Neither calculated nor measured, every value below is a machine-learned model's estimate of what the named method would find. Some random noise has been added.

Result for a single niobium interstitial at the interface of SiGe(001) with an overlayer of ZrC (remark: an idealized interface), ML-predicted r2SCAN level, segregation energy (dopant energy at the best interface site minus that inside the semiconductor): -1.52 eV.
For interstitial copper at the Si(001) face beneath a layer of HfSiO4 (remark: an idealized interface; a learned potential made the glass), we find the ML-predicted r2SCAN bulk-to-interface transfer energy (dopant energy at the best interface site minus that in the semiconductor) to be -0.1 eV.
[ML-predicted r2SCAN] The dopant segregation energy (positive if the dopant prefers the semiconductor interior to every interface site) for molybdenum at an interstitial site at the Si(111) face beneath a layer of WC (remark: an idealized interface) is about -2.8 eV.
The interface segregation energy (lowest-energy interface site minus semiconductor bulk site) that ML-predicted r2SCAN assigns to a single scandium interstitial at the junction of ScPt and Si(111) (remark: an idealized interface) is -2.2 eV.
Density functional theory with ML-predicted HSE06 puts the binding energy of the complex for neutral defects (isolated defects minus complex) for Bi on Ge's site next to interstitial Cr in zinc-blende SiGe (F-43m, an ordered alloy) at -0.3 eV.
